Formula	Symmetry	Method	rms Fermi velocity ⟨v_F²⟩^(1/2) [×10⁵ m/s]
B1 Ho1 Rh3	Pm-3m	ML-r²SCAN	3.39
Pt9 Ti2 V1	P4/mmm	ML-r²SCAN	3.33
Mn8 Nb3 Sc1	P3m1	ML-r²SCAN	1.26
Ba1 Ga8	Cmcm	ML-r²SCAN	7.26
Ca6 Ir5 Pt1	Cmmm	ML-r²SCAN	7.29
O2 Te1 Zr2	I4/mmm	ML-r²SCAN+U	4.87
Al1 La5 Zn4	R3	ML-r²SCAN	3.03
Al1 Nb1 Ni1	Amm2	ML-r²SCAN	1.86
Ge4 Pt3 Tm2	Cmce	ML-r²SCAN	4.77
As3 Ge1 Ni4	P4/mmm	ML-r²SCAN	5.59
Ge5 Mg3	Cmmm	ML-r²SCAN	10.0
Ag2 Au5 Pd3 Se14	P3m1	ML-r²SCAN+rVV10	3.24
Ag1 Co4 Ta5	P4/mmm	ML-r²SCAN	3.61
Au1 Mg1 Ni1 Zn5 Zr4	P6<sub>3</sub>mc	ML-r²SCAN	2.37
Au1 Ir1 Ti2	P4/mmm	ML-r²SCAN	3.80
Zr3NiAg2Al3	P-6	ML-r²SCAN	2.84
Ag6 Cu3 Si3 Y4 Zr4	P4/nmm	ML-r²SCAN	3.05
Co1 Rh6 Ru1	P4/mmm	ML-r²SCAN	3.96
As2 Mg4 Ru5	Pbam	ML-r²SCAN	3.47
Nb2 Ni3 Zn1	Fmmm	ML-r²SCAN	4.01
B2 Ge1 Pd2 Pt2 Sc4	P-6m2	ML-r²SCAN	4.12
As2 Hf2 N1	P6<sub>3</sub>/mmc	ML-r²SCAN	6.03
Cu1 In4 Ni3 Y2	P-4m2	ML-r²SCAN	5.18
Au2 Ir1 Sc1	Pccm	ML-r²SCAN	5.81
Pd8 Te1 V2	Immm	ML-r²SCAN	2.47
Ba4 Bi1 Sb1	Pm	ML-r²SCAN+rVV10	2.30
Sb4 Ti3	C2/m	ML-r²SCAN	3.27
Au3 Cu2 Ga1	Cmmm	ML-r²SCAN	11.4
Ag1 Au3 Li2 Ta18	Pm	ML-r²SCAN	2.71
Al1 Ca1 Pt1	Imma	ML-r²SCAN	6.31
C3 Ge3 Ni4 Ti2	C2/c	ML-r²SCAN	2.60
Ba2 Hf1 Nb1 S6	R-3m	ML-r²SCAN	3.31